Within ML-r2SCAN, the (100) SrNbF6 surface [C2/m, No. 12] (from the bulk band edges) is found to have an E_vac − E_VBM of 4.3 eV.
Y4Ni3Cu [Pmm2, No. 25] was studied in ML-r2SCAN, where its predicted bandgap energy equals 0.0 eV.
monolayer GaS on Cu(100) was studied in ML-r2SCAN+rVV10, where its unrelaxed separation energy per unit area equals 0.7 J/m^2.
Within ML-r2SCAN, Hf2TiAl6 [I4_1/amd, No. 141] is found to have a ΔE_f of -0.5 eV/atom.
In2Ag8BiSbO12 [P1, No. 1] was studied in ML-r2SCAN, where its bulk modulus K equals 105 GPa.
amorphous Ge27As28S42Se3 was studied in ML-r2SCAN+D3 (remark: a learned potential made the glass), where its energy of formation per atom equals -0.1 eV/atom.
Within ML-r2SCAN, CaZrO3 [Cmcm, No. 63] is found to have an electron effective mass of 0.7 m_e.
Au(111) on Sr2TiO4(001) (K2NiF4 structure) was studied in ML-r2SCAN+rVV10 (remark: this method failed a lab check), where its W_sep equals 0.8 J/m^2.
Within ML-HSE06 with spin–orbit coupling, the Ga0.875In0.125As/In0.1875Al0.8125As0.25P0.625Sb0.125 heterojunction, pseudomorphic on InP(110) (remark: this method failed a lab check) is found to have a band offset CBM(second layer) − CBM(first layer) of 0.6 eV.
Within an ML model of a dielectric-dependent hybrid with spin–orbit coupling, CaSnO3/Ba0.5Sr0.5TiO3 on La0.5Y0.5ScO3(001) (remark: this method failed a lab check) is found to have a band offset VBM(first layer) − VBM(second layer) of -1.1 eV.
Within ML-r2SCAN+rVV10, quasi-harmonic to first order, Ca2LaRuO6 [Pm, No. 6] is found to have an average linear CTE at 300 K (r2SCAN) of 8 ppm/K.
A neutral vacancy on the O sublattice (VO) in LiTbP4O12 [C2/c, No. 15] (at the O-rich extreme) was studied in ML-r2SCAN, where its defect formation energy equals 4.1 eV.